ML-r2SCAN+rVV10 gives triclinic Tl₂C₂N₈·2H₂O in P1̄, triclinic (remark: without LO-TO splitting) a top zone-centre optical mode of 3436 cm-1.
ML-r2SCAN+U+rVV10 gives triclinic IH₄V₃Se₇ in P1̄, triclinic (remark: without LO-TO splitting) a top zone-centre optical mode of 2280 cm-1.